A fitted model's guesses for materials that may not exist:

ML-r2SCAN run on non-crystalline Fe84Si13P3 (remark: a learned potential made the glass; the modulus is about 15% above a fully relaxed glass's) finished: Young's modulus of elasticity = 151 GPa
ML-r2SCAN+rVV10 run on amorphous Hf34Ge25Sn21Ga20 oxide (remark: a learned potential made the glass) finished: Young's modulus of elasticity = 115 GPa
ML-r2SCAN+rVV10 run on amorphous Ge33As25Se42 (remark: a learned potential made the glass) finished: Young's modulus of elasticity = 26.6 GPa
ML-r2SCAN+rVV10 run on Ta12Ge14As27Se47 glass (remark: a learned potential made the glass) finished: Young's modulus of elasticity = 25.3 GPa
ML-r2SCAN+rVV10 run on Si0.71Al0.29O1.15N0.47 glass (remark: a learned potential made the glass) finished: Young's modulus of elasticity = 133 GPa
ML-r2SCAN+rVV10 run on amorphous Ni58B42 oxide (remark: a learned potential made the glass) finished: Young's modulus of elasticity = 79 GPa
ML-r2SCAN+rVV10 run on Si71C7H22 glass (at.%, mass density 1.978 g cm⁻³) (remark: a learned potential made the glass) finished: Young's modulus of elasticity = 79 GPa
ML-r2SCAN+rVV10 run on amorphous Zr40Ta38Hf22 oxide (remark: a learned potential made the glass) finished: Young's modulus of elasticity = 122 GPa
ML-r2SCAN+rVV10 run on 38.3Al2O3·27Ta2O5·26.1TiO2·8.7La2O3 glass (remark: a learned potential made the glass) finished: Young's modulus of elasticity = 114 GPa
ML-r2SCAN+rVV10 run on 38.8B2O3·56.1SiO2·5P2O5 glass (remark: a learned potential made the glass) finished: Young's modulus of elasticity = 37.8 GPa
ML-r2SCAN+rVV10 run on 86SiO2·8ZnO·6CaO glass (remark: a learned potential made the glass) finished: Young's modulus of elasticity = 63 GPa
ML-r2SCAN+rVV10 run on In13As16Te18Se53 glass (remark: a learned potential made the glass) finished: Young's modulus of elasticity = 20.5 GPa
ML-r2SCAN+rVV10 run on 66.7SiO2·33.3La2O3 glass (remark: a learned potential made the glass) finished: Young's modulus of elasticity = 77 GPa
ML-r2SCAN+rVV10 run on amorphous Hf39Nb27Ca20Be14 oxide (remark: a learned potential made the glass) finished: Young's modulus of elasticity = 107 GPa
ML-r2SCAN run on amorphous Co75Ta15Si10 (remark: a learned potential made the glass; the modulus is about 15% above a fully relaxed glass's) finished: Young's modulus of elasticity = 173 GPa
ML-r2SCAN+rVV10 run on amorphous N34Si66 at 3.016 g/cm³ (remark: a learned potential made the glass) finished: Young's modulus of elasticity = 208 GPa
ML-r2SCAN+rVV10 run on amorphous C67B33 at 2.777 g/cm³ (remark: a learned potential made the glass) finished: Young's modulus of elasticity = 470 GPa
ML-r2SCAN+rVV10 run on 69.7HfO2·27.7BaO·2.6Sc2O3 glass (remark: a learned potential made the glass) finished: Young's modulus of elasticity = 95 GPa
ML-r2SCAN+rVV10 run on Ge5As16Sb19S60 glass (remark: a learned potential made the glass) finished: Young's modulus of elasticity = 17.0 GPa
ML-r2SCAN+rVV10 run on amorphous Sb9Ge16As4Te71 (remark: a learned potential made the glass) finished: Young's modulus of elasticity = 20.4 GPa
ML-r2SCAN+rVV10 run on Ti11Te74Se15 glass (remark: a learned potential made the glass) finished: Young's modulus of elasticity = 20.5 GPa
ML-r2SCAN+rVV10 run on Si0.56Al0.2Ba0.15Ca0.09O1.249N0.274 glass (remark: a learned potential made the glass) finished: Young's modulus of elasticity = 84 GPa
ML-r2SCAN+rVV10 run on 31.9Ta2O5·22.4Nb2O5·18.1Y2O3·27.6ZrO2 glass (remark: a learned potential made the glass) finished: Young's modulus of elasticity = 98 GPa
ML-r2SCAN+rVV10 run on 57BaO·36SiO2·7TeO2 glass (remark: a learned potential made the glass) finished: Young's modulus of elasticity = 46.8 GPa